Machine-learning estimates, not calculations

crystal & method & remark & work of separation per unit area [J/m2] \\
\hline
tetragonal TiAl3(001)/orthorhombic Ir2Si(100) interface & ML-estimated r²SCAN+rVV10 & - & 5.5 \\
Heusler Co2MnSn(111)/hexagonal YGa2(11-20) interface & ML-estimated r²SCAN+rVV10 & - & 3.76 \\
Fm-3m NdSe(100) on Fm-3m AgBr(100) & ML-estimated r²SCAN+rVV10 & this method failed a lab check: work of separation & 1.16 \\
cubic Fe3O4(100)/tetragonal RbN3(112) interface & ML-estimated r²SCAN+rVV10 & this method failed a lab check: work of separation & 1.05 \\